Estimates, from a fitted model

// Ge2H6O: ML-estimated high-frequency dielectric constant is 2.67
TbScS$_{3}$ exhibits an ML-estimated high-frequency dielectric constant of 5.5.